Values estimated by a neural network (not simulated directly)

At the ML-r2SCAN+rVV10 level, a bcc Li(100)/marcasite-type OsSb₂(010) stack (remark: this method failed a lab check) shows a work of separation of 1.87 J/m².
According to ML-r2SCAN with HSE06 band edges, c-BN(110) contacted by Mo₂B (remark: this method failed a lab check) has an electron barrier of 2.95 eV.
According to ML-r²SCAN, the (101) facet of HfGe₇O₁₆ (I4̄, tetragonal) has a surface energy of 1.01 J/m2.
According to ML-r²SCAN, MoAu on amorphous ZrO2 (remark: a learned potential made the glass) has a unrelaxed work of separation of 1.24 J/m².
According to ML-r2SCAN+rVV10, a-Sb₃₃Ge₂₅Te₂₂S₂₀ (remark: a learned potential made the glass) has a Young's modulus of 28.2 GPa.
At the ML-r2SCAN+rVV10 with HSE06 band edges level, Pm-3m ScPt(111) on I-42m Ag2BaGeS4(110) (remark: this method failed a lab check) shows an electron barrier of 0.60 eV.
At the ML-r²SCAN level, InGeAsS (R3m, rhombohedral) shows a static dielectric constant of 11.1.
According to ML-r2SCAN+U, FeRuO₄H (Pm, monoclinic) has a bulk modulus of 171 GPa.
According to ML-HSE, ZrH3CsN2O (P212121) has a predicted band gap of 4.45 eV.
At the ML-HSE level, hafnium germanate (I4₁/amd, tetragonal) shows a static dielectric constant of 13.2.
According to ML-r2SCAN with hybrid band edges, amorphous Nb₂O₅/Si (remark: a learned potential made the glass; this method failed a lab check) has an electron barrier of 0.17 eV.
According to ML-r²SCAN, La₅AsTe₄ (Immm, orthorhombic) has a predicted band gap of 0.00 eV.
According to ML-r2SCAN+rVV10, a tetragonal Ta₅Si₃(110)/hexagonal InN(101̄0) stack (remark: this method failed a lab check) has a work of separation of 3.54 J/m².
According to ML-r²SCAN, the (101̄1) facet of Fe₂In₂Nb₁₃Zr₃Si₃ (P3m1, trigonal) has a surface energy of 2.22 J/m2.
According to ML-HSE06 + spin-orbit coupling, InAs/Zn0.1875Cd0.25Mg0.5625S0.4375Se0.1875Te0.375 on InP(001) (remark: this method failed a lab check) has a hole barrier from the first layer into the second of 0.87 eV.
According to ML-r2SCAN+rVV10, monolayer Bi2Se3 on VTe2 has a unrelaxed work of separation of 0.26 J/m².
According to ML-r2SCAN with HSE06 band edges, a Cl substitutional on O (Cl_O) in Ge₃O₄ (P4₂/mbc, tetragonal) (at the chemical potential limit most favorable to the defect) (remark: further charges may be stable) has a formation energy with Fermi level in mid gap of 2.21 eV.
At the ML-HSE06 on a learned potential's paths level, migration of the Cu vacancy in ordered FrZn₀.₅Cd₀.₅CuGeS₄ (P4/nmm, tetragonal) (ion charge: 1, path: the easiest) shows a migration barrier of 1.08 eV.
At the ML-HSE level, CuAuS (Fddd) shows an electronic permittivity of 8.2.
At the ML-r²SCAN level, Al₅In₂Sr (Immm, orthorhombic) shows a shear modulus of 21.5 GPa.
According to ML-r2SCAN+rVV10, amorphous Li₂O-doped SiO₂ (3.1 mol% Li₂O) (remark: a learned potential made the glass) has a formation energy of -2.96 eV/atom.
At the ML-HSE level, the (110) facet of AgLa₃O₇ (Cmcm, orthorhombic) (from the bulk band edges) shows an ionization energy of 5.75 eV.
According to an ML model of a dielectric-dependent hybrid + spin-orbit coupling, the CaZr₀.₂₅Hf₀.₇₅O₃–LaGaO₃ heterointerface on SrZrO₃(001) (remark: this method failed a lab check) has an electron barrier from the first layer into the second of -0.71 eV.
According to ML-r²SCAN, AgZnMgCaF₁₀ (P4̄, tetragonal) has a mean electron effective mass of 11.8 m_e.